Note: every value here is a machine-learned estimate of the named method's result; none was calculated or measured. Some random noise has been added.

Going by estimated r2SCAN, the relaxed separation energy per unit area for Ta(110)/δ-MoN-type MoN(10-10) with 0.89 ML of B between film and substrate (remark: not checked against measurements) should be 2.2 J/m2.
What does estimated r2SCAN give for the relaxed film-substrate work of separation of the interface between Re(0001) and MoO2(010) (tugarinovite structure) containing O at an areal density of 6.2 nm^-2 (remark: not checked against measurements)? about 1.1 J/m2.
Turning to Pb(111) deposited over Cl impurities at 6.7e14 cm⁻² on scheelite-type CaMoO4(112) (remark: not checked against measurements), the estimated r2SCAN interfacial work of separation (both surfaces relaxed, impurity retained by the one that binds it more strongly) amounts to about 0.40 J/m2.
With exchange and correlation described by estimated r2SCAN, the work of separation for the Co(0001)/ThO2(111) (fluorite structure) boundary decorated with 6.3 atoms of B per square nanometre (remark: not checked against measurements) is 1.9 J/m2.
Entry for an interface holding 0.62 ML of F between Ti(0001) and rhombohedral trifluoride-type AlF3(10-10) (remark: this method failed a lab check: a work of adhesion's change between two substrates): estimated r2SCAN+rVV10 relaxed work of adhesion = 0.61 J/m².
The relaxed work of separation for the La(111)-on-Hf-ended orthorhombic perovskite-type SrHfO3(010) interface carrying 1.1e15 atoms/cm² of H (remark: this method failed a lab check: a work of adhesion's change between two substrates), according to estimated r2SCAN+rVV10, is 1.3 J/m2.
For the Pt(001)/Re-ended rhenium diboride-type ReB2(0001) stack with C at 6.9 atoms per nm² between the layers (remark: not checked against measurements), estimated r2SCAN gives the film-substrate work of separation (including relaxation, with the impurity remaining on the surface where it is more stable) as 3.8 J/m².
Checked the estimated r2SCAN+rVV10 relaxed work of separation for a film of Sn(100) on ReB2(11-20) (rhenium diboride structure) with N at an areal density of 8.9 nm^-2 at the interface (remark: this method has passed no lab check, and failed one on pairs that react) and got about 1.6 J/m2.
